These calculated values have been blurred a little, so none is exact

| formula | symmetry | case | method | remark | result |
|---|---|---|---|---|---|
| m-zirconium oxide | - | Cl–vacancy complex (Cl$_{\mathrm{O}}$–V$_{\mathrm{Zr}}$) | approximate HSE06 | Cl_O–v_Zr(0) can rearrange into a lower defect; the host may rearrange around Cl_O–v_Zr(0); Cl_O–v_Zr can rearrange into a lower defect; the host may rearrange around v_Zr(0); v_Zr can rearrange into a lower defect | binding energy of the complex for neutral pair from neutral constituents (energy released on pairing) 5.96 eV |
| alpha-quartz SiO2 | P3221 | C on Si's site next to interstitial Cu | approximate HSE06 | C_Si–Cu_i(-2) can rearrange into a lower defect; the host may rearrange around C_Si–Cu_i(-2); some electrons of C_Si–Cu_i(-2) may be the host's own; C_Si–Cu_i(-3) can rearrange into a lower defect; the host may rearrange around C_Si–Cu_i(-3); some electrons of C_Si–Cu_i(-3) may be the host's own; C_Si–Cu_i(-3) may not be converged; C_Si–Cu_i can rearrange into a lower defect | trap level E$_{t}$ − E$_{v}$ (-3/-2) 6.89 eV |
| zinc blende Si$_{0.5}$Ge$_{0.5}$ | - | P–F complex (P$_{\mathrm{Ge}}$–F$_{\mathrm{i}}$), modeled as an ordered alloy | approximate HSE06 | F_i can rearrange into a lower defect | binding energy of the complex for Fermi level in the middle of the gap (energy released on pairing) 0.65 eV |
| wurtzite AlN | P63mc | Zn on Al's site next to Zn on Al's site | approximate HSE06 | - | binding energy of the complex for neutral pair from neutral constituents (energy released on pairing) 0.08 eV |
| sapphire (aluminium oxide) | - | Zr–Zr complex (Zr$_{\mathrm{Al}}$–Zr$_{\mathrm{Al}}$) | approximate HSE06 | - | binding energy of the complex for Zr$_{\mathrm{Al}}^{0}$ + Zr$_{\mathrm{Al}}^{+1}$ → (Zr$_{\mathrm{Al}}$–Zr$_{\mathrm{Al}}$)$^{+1}$ (energy released on pairing) 1 eV |
| zinc blende aluminium arsenide | - | vacancy–H complex (V$_{\mathrm{Al}}$–H$_{\mathrm{i}}$) | approximate HSE06 | v_Al–H_i can rearrange into a lower defect | trap level E$_{t}$ − E$_{v}$ (-2/-1) 1.5 eV |
| bixbyite indium sesquioxide | - | Hf–Hf complex (Hf$_{\mathrm{In}}$–Hf$_{\mathrm{In}}$) | approximate HSE06 | - | binding energy of the complex for Hf$_{\mathrm{In}}^{+1}$ + Hf$_{\mathrm{In}}^{+1}$ → (Hf$_{\mathrm{In}}$–Hf$_{\mathrm{In}}$)$^{+2}$ (energy released on pairing) -0.26 eV |
| beta-gallia | - | vacancy–H complex (V$_{\mathrm{Ga}}$–H$_{\mathrm{i}}$) | approximate HSE06 | v_Ga–H_i(+2) can rearrange into a lower defect; the host may rearrange around v_Ga–H_i(+2); the host may rearrange around v_Ga–H_i(+1); v_Ga–H_i can rearrange into a lower defect | trap depth E$_{c}$ − E$_{t}$ (+1/+2) 2.95 eV |
| rock salt magnesia | - | Al–H complex (Al$_{\mathrm{Mg}}$–H$_{\mathrm{i}}$) | approximate HSE06 | - | binding energy of the complex for Al$_{\mathrm{Mg}}^{+1}$ + H$_{\mathrm{i}}^{+1}$ → (Al$_{\mathrm{Mg}}$–H$_{\mathrm{i}}$)$^{+2}$ (energy released on pairing) -0.33 eV |
| zinc blende gallium(III) antimonide | F$\bar{4}$3m | Be–Si complex (Be$_{\mathrm{Ga}}$–Si$_{\mathrm{Sb}}$) | approximate HSE06 | - | binding energy of the complex for neutral pair from neutral constituents (energy released on pairing) -0.31 eV |
| wurtzite gallium(III) nitride | - | Cd–Zn complex (Cd$_{\mathrm{Ga}}$–Zn$_{\mathrm{Ga}}$) | approximate HSE06 | - | binding energy of the complex for Cd$_{\mathrm{Ga}}^{-1}$ + Zn$_{\mathrm{Ga}}^{-1}$ → (Cd$_{\mathrm{Ga}}$–Zn$_{\mathrm{Ga}}$)$^{-2}$ (energy released on pairing) -0.21 eV |
| bixbyite scandium(III) oxide | - | F–N complex (F$_{\mathrm{O}}$–N$_{\mathrm{O}}$) | approximate HSE06 | - | trap level E$_{t}$ − E$_{v}$ (0/+1) 2.51 eV |
| BN (boron nitride) | F$\bar{4}$3m | Be–vacancy complex (Be$_{\mathrm{B}}$–V$_{\mathrm{N}}$) | approximate HSE06 | Be_B–v_N(-2) has rearranged away from the named sites; v_N can rearrange into a lower defect | binding energy of the complex for Fermi level at the conduction band minimum (energy released on pairing) -0.18 eV |
| monoclinic hafnium dioxide | - | La–Zr complex (La$_{\mathrm{Hf}}$–Zr$_{\mathrm{Hf}}$) | approximate HSE06 | the host may rearrange around La_Hf(+2) | binding energy of the complex for La$_{\mathrm{Hf}}^{+2}$ + Zr$_{\mathrm{Hf}}^{0}$ → (La$_{\mathrm{Hf}}$–Zr$_{\mathrm{Hf}}$)$^{+2}$ (energy released on pairing) -0.27 eV |
| tetragonal strontium titanium oxide | - | diffusion of interstitial Mg, q=+2 | approximate HSE06 | - | energy barrier for three-dimensional migration 0.59 eV |
| Cu$_{2}$O (dicopper oxide) | Pn$\bar{3}$m | Cl–H complex (Cl$_{\mathrm{O}}$–H$_{\mathrm{i}}$) | approximate HSE06 | - | binding energy of the complex for Cl$_{\mathrm{O}}^{+1}$ + H$_{\mathrm{i}}^{0}$ → (Cl$_{\mathrm{O}}$–H$_{\mathrm{i}}$)$^{+1}$ (energy released on pairing) 0.65 eV |
| Si2N2O | Cmc21 | F on O's site next to O on N's site | approximate HSE06 | - | binding energy of the complex for F$_{\mathrm{O}}^{+1}$ + O$_{\mathrm{N}}^{+1}$ → (F$_{\mathrm{O}}$–O$_{\mathrm{N}}$)$^{+2}$ (energy released on pairing) -0.56 eV |
| wurtzite zinc(II) oxide | P6$_{3}$mc | Si–vacancy complex (Si$_{\mathrm{Zn}}$–V$_{\mathrm{O}}$) | approximate HSE06 | - | binding energy of the complex for Si$_{\mathrm{Zn}}^{+2}$ + V$_{\mathrm{O}}^{0}$ → (Si$_{\mathrm{Zn}}$–V$_{\mathrm{O}}$)$^{+2}$ (energy released on pairing) -1.19 eV |
| rock salt titanium monocarbide | - | vacancy-assisted diffusion of substitutional O on C sites | approximate r2SCAN | - | energy barrier for three-dimensional migration 3.48 eV |
| 4H-carborundum | - | Ge–Mg complex (Ge$_{\mathrm{Si}}$–Mg$_{\mathrm{Si}}$) | approximate HSE06 | - | trap level E$_{t}$ − E$_{v}$ (-1/0) 0.81 eV |
| rutile TiO2 | P42/mnm | vacancy of Ti next to interstitial H | approximate HSE06 | sensitive to the host's soft mode; the host may rearrange around v_Ti–H_i(+1) | trap level E$_{t}$ − E$_{v}$ (-3/+1) 0.85 eV |
| 2H-tungsten(IV) selenide | - | O–P complex (O$_{\mathrm{Se}}$–P$_{\mathrm{Se}}$) | approximate HSE06 | - | trap level E$_{t}$ − E$_{v}$ (-1/0) 0.33 eV |
| GeO2 | P42/mnm | W migration by the vacancy mechanism, rutile, on Ge's site, paired with a vacancy of Ge, charge -2 | approximate HSE06 | - | migration barrier along [0 0 1] 4.56 eV |
| bulk 2H-molybdenum(IV) sulfide | - | diffusion of interstitial As, q=0, unpaired electrons: 1 | approximate HSE06 | r2SCAN's barrier changed by -0.16 eV from the smaller supercell to the larger, so it may not be converged in the cell's size; By r2SCAN's final energies the form with 3 unpaired electrons is 0.04 eV lower, but its own barrier failed a test | migration energy for two-dimensional diffusion in the (0 0 1) plane 0.27 eV |
| zinc blende ZnTe | - | Cl–vacancy complex (Cl$_{\mathrm{Te}}$–V$_{\mathrm{Te}}$) | approximate HSE06 | Cl_Te–v_Te(0) can rearrange into a lower defect; the host may rearrange around Cl_Te–v_Te(0); v_Te can rearrange into a lower defect | binding energy of the complex for neutral pair from neutral constituents (energy released on pairing) 0.79 eV |
| ordered Hf$_{0.5}$Zr$_{0.5}$O$_{2}$ | Pc | Ga–Y complex (Ga$_{\mathrm{Hf}}$–Y$_{\mathrm{Zr}}$), modeled as an ordered alloy | approximate HSE06 | the host may rearrange around Ga_Hf–Y_Zr(+1) | trap level E$_{t}$ − E$_{v}$ (0/+1) 0.45 eV |
| diamond cubic elemental silicon | - | B–Mn complex (B$_{\mathrm{Si}}$–Mn$_{\mathrm{i}}$) | approximate HSE06 | - | binding energy of the complex for Fermi level in the middle of the gap (energy released on pairing) 0.97 eV |
| hafnon (hafnium orthosilicate) | - | N–P complex (N$_{\mathrm{O}}$–P$_{\mathrm{Si}}$) | approximate HSE06 | - | trap level E$_{t}$ − E$_{v}$ (-2/0) 5.77 eV |
| InGaZnO$_{4}$ (indium gallium zinc oxide) | P2/m | Zn–vacancy complex (Zn$_{\mathrm{Ga}}$–V$_{\mathrm{In}}$), modeled as an ordered alloy | approximate HSE06 | Zn_Ga–v_In(+1) can rearrange into a lower defect; the host may rearrange around Zn_Ga–v_In(+1); a lower state of Zn_Ga–v_In(+1) may be missing; Zn_Ga–v_In can rearrange into a lower defect; the host may rearrange around v_In(0) | binding energy of the complex for Zn$_{\mathrm{Ga}}^{+1}$ + V$_{\mathrm{In}}^{0}$ → (Zn$_{\mathrm{Ga}}$–V$_{\mathrm{In}}$)$^{+1}$ (energy released on pairing) 0.95 eV |